| formula | symmetry | case | method | remark | result |
|---|---|---|---|---|---|
| ScSi/CdS(000-1) stack | - | - | ML-r2SCAN meta-GGA | - | specific interface energy γ_i -1.54 J/m² |
| ReZr on amorphous ZrO2 | - | - | ML-r2SCAN meta-GGA | a learned potential made the glass; this method failed a lab check | eWF 3.71 eV |
| Ba8Si3GeS16 | C2/c | temperature: 300 | ML-r2SCAN+rVV10 | - | isotopically pure average lattice thermal conductivity at 300 K (r2SCAN, BTE) 0.82 W/(m·K) |
| MgInO(PO₄) | P-1 | - | ML-DD-r2SCANH with spin-orbit coupling | - | predicted band gap 6.88 eV |
| (001)-oriented Zr₂MoBCN surface | Cmcm | - | ML-r2SCAN+rVV10 | - | surface energy γ 2.44 J/m² |
| La2CuSbS5 | Ima2 | (100) surface, from the bulk band edges | ML-HSE06 hybrid DFT | - | ionisation energy 5.79 eV |
| La₃TiN | P4/mbm | - | ML-r2SCAN+rVV10 | - | predicted band gap 0.00 eV |
| melt-quenched amorphous Ge₀.₄₈Si₀.₀₉Te₀.₂₈Se₀.₁₅ | - | - | ML-r2SCAN+rVV10 | a learned potential made the glass | elastic modulus (E) 35.7 GPa |
| melt-quenched amorphous Ge₀.₇₃Te₀.₂₇O₂ | - | - | ML-r2SCAN meta-GGA | a learned potential made the glass | static k value 8.9 |
| bcc W | - | dilute Si solute | ML-r2SCAN meta-GGA | - | solution energy relative to the elemental solute 0.53 eV |
| (100)-oriented YTl₄CuBi₂Sb₂ surface | C2/m | - | ML-RPBE | - | energy of nitrogen adsorption with the revised Perdew–Burke–Ernzerhof (RPBE) functional 1.31 eV |
| HoRh₇O₁₂ | I2₁2₁2₁ | - | ML-r2SCAN meta-GGA | - | bulk elastic modulus 215 GPa |
| KAcPdO3 | C2/m | (101) surface, from the bulk band edges | ML-r2SCAN meta-GGA | - | ionisation energy 3.80 eV |
| AgMnGaTe₃ | C222₁ | - | ML-r2SCAN, without spin-orbit coupling, over all directions | - | conduction-band effective mass 0.37 m0 |
| BaSr5BiSbTe2Se4 | P21/m | - | ML-r2SCAN meta-GGA | - | ε_∞ 6.66 |
| MgTi₅Fe₆ | Immm | - | ML-r2SCAN meta-GGA | - | shear modulus 78 GPa |
| SrW2Ga3 | P-3m1 | - | ML-r2SCAN meta-GGA | - | bulk elastic modulus 99 GPa |
| Cu₃Mg | Cmcm | Cu and Mg on each other's sites, charge: 0 | ML-r2SCAN meta-GGA | - | antisite pair formation energy (nearby sites) 0.48 eV |
| I41/amd HfSiO4(110) on P-4m2 Si3Ge(112) [diamond structure (110)] | - | - | ML-r2SCAN+rVV10 with HSE06 band edges | - | valence band discontinuity ΔE_v (positive if higher in HfSiO₄) -4.84 eV |
| (100)-oriented AgSn surface | Pm-3m | - | ML-r2SCAN meta-GGA | - | surface energy γ 0.44 J/m² |
| Ba2In3Sb3As2 | I-4 | - | ML-r2SCAN meta-GGA | without LO-TO splitting | top zone-centre optical mode 194 cm-1 |
| Hf2N2Se | P63/mmc | Er on Hf's site | ML-r2SCAN with HSE06 band edges | further charges may be stable; 4f levels left out | (0/-) acceptor level above the valence band 0.00 eV |
| LiAlO₂ | I-42d | rhodium substitutional on aluminum (RhAl) | ML-r2SCAN with HSE06 band edges | further charges may be stable | (+/0) donor level above the valence band 2.60 eV |
| melt-quenched amorphous Pb₀.₇₉P₀.₂₁O₁.₃₁₅ | - | - | ML-r2SCAN+rVV10 | a learned potential made the glass | energy of formation -1.69 eV atom⁻¹ |
| melt-quenched amorphous TiOxNy (O:N = 88:12) | - | - | ML-r2SCAN+rVV10 | a learned potential made the glass | energy of formation -3.05 eV atom⁻¹ |
| Zn₄TeS₃ | Pmn2₁ | - | ML-r2SCAN meta-GGA | - | formation enthalpy -0.85 eV atom⁻¹ |
| Fe2MnAl | P4mm | neutral Al vacancy, Al-rich | ML-r2SCAN meta-GGA | - | defect formation energy 2.31 eV |
| Fm-3m Cu(100) on Pnma BaCu2S2(100), fit 2 | - | - | ML-r2SCAN+rVV10 with HSE06 band edges | this method failed a lab check | n-type SBH 1.15 eV |
| Sc₁₂MnAlGa₂Ni₂ | C2 | - | ML-r2SCAN meta-GGA | - | bare plasma frequency ω_pl 1.24 eV |
| cubic CsF(100)/orthorhombic Ca₂SnO₄(010), fit 3 | - | - | ML-r2SCAN+rVV10 | this method failed a lab check | work of separation W_sep 0.92 J/m² |
| (20-1)-oriented AgZnGaS₃ surface | Cm | from the bulk band edges | ML-r2SCAN+rVV10 | - | ionisation energy 5.71 eV |
| ScYS₃ | P2₁/m | - | ML-r2SCAN+rVV10 | without LO-TO splitting | top zone-centre optical mode 367 cm-1 |